Predictions of a model fitted to DFT for real and hypothetical materials:

ML-HSE06 hybrid DFT predicts that Te on Mg's site in Mg4TeSe3 (R3m) (remark: further charges may be stable) has an ε(+1/0) − E_v of 0.43 eV.
ML-DD-RSH-CAM gives O vacancy in NaLiCa2Zn2O5 (I-4) (remark: further charges may be stable) an ε(+1/0) − E_v of 3.85 eV.
ML-DD-RSH-CAM gives the point defect Hᵢ in ordered In₀.₂₅Ga₀.₇₅N (Cm) (remark: further charges may be stable) an ε(+1/0) − E_v of 2.41 eV.
ML-HSE06 hybrid DFT gives the point defect As_Se in RbAgSe₄ (P2₁2₁2₁) (remark: further charges may be stable) an ε(+1/0) − E_v of 0.45 eV.
ML-HSE06 hybrid DFT predicts that the point defect Se_Al in ordered AgAlSe₁.₅Te₀.₅ (C2) (remark: further charges may be stable) has an ε(+1/0) − E_v of 0.57 eV.
ML-r2SCAN with HSE06 band edges gives Sn vacancy in NiSnO3 (R3c) (remark: further charges may be stable) an ε(+1/0) − E_v of 1.20 eV.
ML-r2SCAN with HSE06 band edges predicts that the point defect S_O in InGeO₃ (P-31m) (remark: further charges may be stable) has an ε(+1/0) − E_v of 0.69 eV.
ML-r2SCAN with HSE06 band edges predicts that the point defect In_Cd in ordered AgCd₀.₅Zn₁.₅GaS₄ (P1) (remark: further charges may be stable) has an ε(+1/0) − E_v of 2.52 eV.
ML-r2SCAN with HSE06 band edges predicts that the point defect V_O in BaLa₂Nd₂O₇ (P4₂/mnm) (remark: further charges may be stable; 4f levels left out) has an ε(+1/0) − E_v of 4.15 eV.
ML-DD-RSH-CAM gives S on N's site in Na3Mg6B4WN11 (C222) (remark: further charges may be stable) an ε(+1/0) − E_v of 3.44 eV.
ML-r2SCAN+rVV10 with HSE06 band edges gives the point defect V_O in Ba₂TiO₄ (P2₁/c) (remark: further charges may be stable) an ε(+1/0) − E_v of 3.99 eV.
ML-HSE06 hybrid DFT predicts that the point defect Si_In in In₂SiSe (I-42d) (remark: further charges may be stable) has an ε(+1/0) − E_v of 1.03 eV.
ML-DD-RSH-CAM predicts that Cs on Zn's site in Cs4ZnAs2 (R-3m) (remark: further charges may be stable) has an ε(+1/0) − E_v of 1.58 eV.
ML-DD-RSH-CAM predicts that O vacancy in BaSr2Si2O7 (Cmcm) (remark: further charges may be stable) has an ε(+1/0) − E_v of 4.65 eV.
ML-HSE06 hybrid DFT predicts that the point defect Au_Mg in MgAu₂F₈ (P2₁/c) (remark: further charges may be stable) has an ε(+1/0) − E_v of 1.01 eV.
ML-HSE06 hybrid DFT predicts that the point defect Ni_Mg in MgSe₂O₅ (Pbcn) (remark: further charges may be stable) has an ε(+1/0) − E_v of 0.19 eV.
ML-HSE06 hybrid DFT gives the point defect Seᵢ in RbLiZrSe₃ (P2₁/m) (remark: further charges may be stable) an ε(+1/0) − E_v of 0.38 eV.
ML-r2SCAN+rVV10 with HSE06 band edges predicts that the point defect Hᵢ in ordered WSe₀.₅S₁.₅ (Pm) (remark: further charges may be stable) has an ε(+1/0) − E_v of 1.12 eV.
ML-r2SCAN with HSE06 band edges predicts that F on O's site in LaCuO2 (R-3m) (remark: further charges may be stable) has an ε(+1/0) − E_v of 2.76 eV.
ML-r2SCAN with HSE06 band edges predicts that As on S's site in Hf2Co3Cu3GeS12 (P1) (remark: further charges may be stable) has an ε(+1/0) − E_v of 0.31 eV.
ML-HSE06 hybrid DFT gives the point defect La_Ba in BaSc₂S₄ (Pnma) (remark: further charges may be stable) an ε(+1/0) − E_v of 2.29 eV.
ML-HSE06 hybrid DFT predicts that O on Ti's site in Ba3Ti2O7 (I4/mmm) (remark: further charges may be stable) has an ε(+1/0) − E_v of 1.01 eV.
ML-HSE06 hybrid DFT gives the point defect Pr_Cs in CsPrSe₂ (R-3m) (remark: further charges may be stable; 4f levels left out) an ε(+1/0) − E_v of 2.51 eV.
ML-r2SCAN with HSE06 band edges predicts that the point defect Se_P in Ga₆Cu₃As₄P₃Se₁₂ (I-4m2) (remark: further charges may be stable) has an ε(+1/0) − E_v of 0.76 eV.
ML-HSE06 hybrid DFT gives the point defect Te_Sb in Ca₃Sb₂ (P-3m1) (remark: further charges may be stable) an ε(+1/0) − E_v of 1.16 eV.
ML-HSE06 hybrid DFT gives Co on Mg's site in MgTi2O2(PO4)2 (P21/c) (remark: further charges may be stable) an ε(+1/0) − E_v of 1.72 eV.
ML-r2SCAN with HSE06 band edges predicts that the point defect C_P in AlP (F-43m) (remark: further charges may be stable) has an ε(+1/0) − E_v of 0.02 eV.
ML-r2SCAN with HSE06 band edges predicts that O vacancy in RbLiZn2O3 (P42/mnm) (remark: further charges may be stable) has an ε(+1/0) − E_v of 2.23 eV.
ML-r2SCAN with HSE06 band edges gives F on O's site in RaMg(CO3)2 (R-3m) (remark: further charges may be stable) an ε(+1/0) − E_v of 3.32 eV.
ML-r2SCAN+rVV10 with HSE06 band edges predicts that the point defect Hᵢ in Bi₂O₂Se (C2/c) (remark: further charges may be stable) has an ε(+1/0) − E_v of 1.63 eV.
ML-HSE06 hybrid DFT predicts that the point defect Zr_Sc in Y₃Sc₂Bi₃Se₁₂ (C2/c) (remark: further charges may be stable) has an ε(+1/0) − E_v of 1.59 eV.
ML-HSE06 hybrid DFT predicts that the point defect V_O in BaZnCr₃O₁₀ (P2₁) (remark: further charges may be stable) has an ε(+1/0) − E_v of 1.88 eV.